Approximate values from a learned model for known or invented materials

According to ML-r2SCAN+rVV10 with HSE06 band edges, a Mg(0001) coating on LiTaO$_3$(10−10) has a φ$_{Bn}$ of 0.51 eV.
At the ML-DFT-r2SCAN level, TiZnAl$_2$ (P4/mmm, #123) shows a ΔH$_f$ of -0.43 eV per atom.
At the ML model of a dielectric-dependent hybrid + SOC level, the LaScO$_3$/NaNbO$_3$ heterojunction, pseudomorphic on KTaO$_3$(001) (remark: this method failed a lab check) shows an E$_c$(second layer) - E$_c$(first layer) of -2.99 eV.
According to ML-DFT-r2SCAN, Bi$_3$Pd$_3$O$_{11}$ (Pn-3, #201) has a bulk modulus B of 164 GPa.
According to ML-DFT-r2SCAN, Pd$_5$AgMg (P4/mmm, #123) has an electron-phonon resistivity at 300 K of 8.6 micro-ohm cm.
According to ML-DFT-r2SCAN, PdPtAgGa (R3m, #160) has a plasma energy ħω_p of 6.85 eV.
According to ML-DFT-r2SCAN, Na3PO3S (R3c) has a bulk modulus B of 41.8 GPa.
At the ML-DFT-r2SCAN level, the Cu host with Y solute at T = 750 K shows a segregation free energy at grain boundaries (ΔF$_{seg}$) of -1.42 eV.